Estimates, from a fitted model

# ML-estimated elastic constant C44 [GPa]; ML-estimated formation enthalpy [eV per atom]; ML-estimated volume per atom [Å^3]
Nb2.41Si1.59: 122 -0.67 15.85
HfI6: 5.7 -0.79 41.8
Bi2Mo: 25.7 0.15 24.4
BiNO3: 21.9 -0.63 14.27
KRb2IBr2: 4.10 -1.91 42.2
NdC4As12: 15.8 0.15 21.0
V0.86Cr0.14: 39.0 -0.02 13.48
Zn11Fe2: 57 -0.04 14.39
H3In (space group P6/mmm): 8.5 0.33 14.23
B2Ti2O7: 49.4 -2.96 10.37
F2 (space group P63/mmc): 1.35 -0.22 15.11
KLiSeO4 (space group P63): 16.9 -1.66 15.47
Ta0.1Cr0.9: 101 0.03 12.56
Sr3Al8W3O24: 54 -3.07 12.86
Ho4CdBi2O10: 47.6 -2.78 14.73
PbMg0.5Nb0.5O3: 72 -2.23 12.95